Calculated results with some random noise added

With approximate HSE06, we obtain for Ca occupying one Ga site in the first coordination shell of the Li-on-Ga substitution in wurtzite GaN (P63mc) a binding energy (positive if they attract) (Ca_Ga(-1) + Li_Ga(-2) → Ca_Ga–Li_Ga(-3)) of -1.09 eV.